Task: estimate the ML-DFT-HSE06 result for amorphous Ga0.93Ta0.07O1.08N0.32 (remark: a learned potential made the glass).
Answer: predicted gap with tail states 3.4 eV

Q: What does ML-DFT-HSE06 give for amorphous Al2O3-SiO2-Y2O3 (molar ratio 29.3:49.6:21.1) (remark: a learned potential made the glass)?
A: The predicted gap with tail states is 5.6 eV.

Q: What does ML-r2SCAN+D3 give for amorphous Se74As15Si11 (remark: a learned potential made the glass)?
A: The predicted gap without tail states is 1.8 eV.

Task: estimate the ML-r2SCAN+D3 result for amorphous As37Ge30Te25Se8 (remark: a learned potential made the glass).
Answer: predicted gap without tail states 1.1 eV

Q: What does ML-DFT-HSE06 give for Si0.82La0.13Al0.05OxNy glass (N/(N+O) = 0.24) (remark: a learned potential made the glass)?
A: The predicted gap with tail states is 4.6 eV.

Task: estimate the ML-DFT-HSE06 result for amorphous Se68Sb24Si4S4 (remark: a learned potential made the glass).
Answer: predicted gap without tail states 1.6 eV

Q: What does ML-r2SCAN+D3 give for amorphous Ge20Sb5Te75 (remark: a learned potential made the glass)?
A: The predicted gap without tail states is 0.9 eV.

Q: What does ML-DFT-HSE06 give for amorphous La2O3-Al2O3-MgO (molar ratio 46.2:21.8:31.9) (remark: a learned potential made the glass)?
A: The predicted gap with tail states is 4.9 eV.

Task: estimate the ML-DFT-HSE06 result for amorphous Se46Ge34As20 (remark: a learned potential made the glass).
Answer: predicted gap without tail states 1.9 eV

Q: What does ML-DFT-HSE06 give for amorphous S53Ge28Si19 (remark: a learned potential made the glass)?
A: The predicted gap without tail states is 2.5 eV.

Q: What does ML-DFT-HSE06 give for amorphous Al2O3-doped MgO (13.6 mol% Al2O3) (remark: a learned potential made the glass)?
A: The predicted gap with tail states is 4.4 eV.

Task: estimate the ML-DFT-HSE06 result for amorphous Si86Al14 oxide (remark: a learned potential made the glass).
Answer: predicted gap with tail states 6.2 eV